A fitted model's guesses (not first-principles results).

We ran ML-DFT-HSE06 on monoclinic Sc7NO8F8 (P2, monoclinic) and found that its estimated bandgap energy is 4.0 eV.
When CrBi2Te4O17 (P1) is calculated with ML-DFT-HSE06, the estimated bandgap energy is 2.3 eV.
When LaO(BrO3) (Pmmn) is calculated with ML-DFT-HSE06, the estimated bandgap energy is 4.5 eV.
We ran ML-DFT-HSE06 on tetragonal Li3IrH6 (P-4m2, tetragonal) and found that its estimated bandgap energy is 4.6 eV.
When monoclinic RbNpV2O8 (C2/m, monoclinic) is calculated with ML-DFT-HSE06, the estimated bandgap energy is 2.7 eV.
We ran ML-DFT-HSE06 on monoclinic C7H6HgI2N2 (P21/c, monoclinic) and found that its estimated bandgap energy is 3.0 eV.
We ran ML-DFT-HSE06 on monoclinic Ba2YTaO6 (barium yttrium tantalate) (C2/m, monoclinic) and found that its estimated bandgap energy is 5.1 eV.
We ran ML-GW (G0W0 from r²SCAN) on triclinic Cs2CdCr4O14·2H2O (P-1, triclinic) and found that its estimated bandgap energy is 5.5 eV.